# ML estimates (not first-principles results)

ordered BaSrIn0.5Ga0.5 (Cmcm, No. 63) | ML-r²SCAN | volume 42.8 Å³ per atom